Surrogate-model predictions

{"formula": "wurtzite GaN", "case": "chlorine–oxygen complex (Cl_i–O_N)", "xc": "surrogate HSE", "pair binding energy for O_N^{•} + Cl_i′ -> (O_N-Cl_i)^{×} (energy released on pairing) [eV]": 1.3}
{"formula": "polar orthorhombic HfO2", "case": "interstitial cobalt (Co_i) diffusion, 2+ charge state", "xc": "ML-r²SCAN", "migration barrier [eV]": 2.76}
{"formula": "zinc-blende CdTe", "sg": "F-43m, #216", "case": "iron–barium complex (Fe_i–Ba_Cd)", "xc": "ML-predicted HSE", "pair binding energy for E_F at the CBM (energy released on pairing) [eV]": 0.09}
{"formula": "wurtzite BeO", "case": "copper–barium complex (Cu_i–Ba_Be)", "xc": "ML-estimated HSE", "remark": "shallow levels aren't counted", "triple donor level (2+/3+) above E_v [eV]": 0.19}
{"formula": "diamond cubic Si", "case": "iron–selenium complex (Fe_i–Se_Si)", "xc": "ML-HSE", "pair binding energy for Se_Si^{•} + Fe_i^{•} -> (Se_Si-Fe_i)^{••} (energy released on pairing) [eV]": 0.16}
{"formula": "β-Ga2O3", "sg": "C2/m, #12", "case": "yttrium–cadmium complex (YGa–CdGa)", "xc": "ML-estimated HSE", "pair binding energy for neutral pair from neutral constituents (energy released on pairing) [eV]": 0.06}
{"formula": "wurtzite OZn", "case": "interstitial carbon (C_i) diffusion, neutral charge state", "xc": "ML-estimated r²SCAN", "migration barrier [eV]": 1.41}
{"formula": "monoclinic ZrO2", "sg": "P21/c", "case": "P on Zr's site next to interstitial O", "xc": "ML-HSE", "pair binding energy for P_Zr^{•} + O_i^{×} -> (P_Zr-O_i)^{•} (energy released on pairing) [eV]": 0.47}
{"formula": "bixbyite In2O3", "sg": "Ia-3", "case": "Ca on In's site next to Fe on In's site", "xc": "estimated HSE", "pair binding energy for Ca_In^{×} + Fe_In^{×} -> (Ca_In-Fe_In)^{×} (energy released on pairing) [eV]": 0.61}
{"formula": "wurtzite AlN", "sg": "P63mc, #186", "case": "lithium–manganese complex (Li_i–Mn_Al)", "xc": "ML-HSE", "pair binding energy for Mn_Al^{•} + Li_i^{•} -> (Mn_Al-Li_i)^{••} (energy released on pairing) [eV]": -0.36}
{"formula": "3C-CSi", "sg": "F-43m, #216", "case": "vanadium incorporated on the silicon sublattice adjacent to aluminum incorporated on the carbon sublattice", "xc": "estimated HSE", "remark": "shallow levels aren't counted", "triple donor level (2+/3+) below E_c [eV]": 2.22}
{"formula": "BN", "sg": "F-43m, #216", "case": "carbon–arsenic complex (C_i–As_N)", "xc": "ML-estimated HSE", "pair binding energy for As_N^{×} + C_i^{•} -> (As_N-C_i)^{•} (energy released on pairing) [eV]": 0.8}